These calculated values have been blurred a little, so none is exact

* wurtzite GaN in P63mc, Sc on Ga's site next to a vacancy of Ga: approximate HSE06 (remark: Sc_Ga–v_Ga can rearrange into a lower defect) -1/-2 thermodynamic level (from VBM) 1.87 eV
* w-AlN, vacancy on the N site beside Be replacing an Al atom: approximate HSE06 transition level above valence band (+2/+1) 1.37 eV